Estimates, from a fitted model

For each compound: ML-estimated melting point [K]; ML-estimated bulk modulus B [gigapascals]
In9Tm26N8: 2096 100
ScAg3Br6: 736 22.9
Sc3RbF10: 1324 64
Hg3OF: 656 49.6
tetragonal Ga9Cu8Tm26 [P4/mbm, #127]: 1187 63
Ru4Fe13: 1660 178
Pb2Ta3Se2: 1434 59
TaI5 (tantalum(V) iodide): 659 11.2
Nb1.118Ti0.01Se2: 1638 56
Ni2InCa2: 1039 59
FeSc2O4: 2191 167
Cs2Ge(AsSe3)2: 755 14.9
O0.7Rb1.3: 881 27.4
LiYbS2 (lithium ytterbium sulfide): 1667 61
GaCsF4: 916 33.9
P2SeBr15: 344 9.3
CdRb2SiS4: 1146 23.7
Sn2Gd3: 1903 57
AsBr3O: 334 9.9
Al5NiSc: 1486 102
Rb9SrHPd3F16: 885 33.0
cubic NaCl0.3Br0.7O3 [P2_13, #198]: 625 29.1
WPtRuHf: 2479 260
CeClN: 1612 75